ML-r²SCAN+rVV10 with HSE06 band edges gives YPO4(110)/Ba3SiO5(112) a conduction band lineup (YPO4 measured from Ba3SiO5) of -0.27 eV.
ML-r²SCAN predicts that Li2CN2 (lithium carbodiimide) (space group I4/mmm) has a vibrational part of the static dielectric constant of 2.46.
ML-r²SCAN predicts that a neutral Zn vacancy in Zn2GeZrAs4 (space group I-4) (Zn-rich) has an unrelaxed defect formation energy of 2.53 eV.
ML-r²SCAN predicts that PbSi (space group Pnma) has a reflectance at a wavelength of 550 nm of 57.7 %.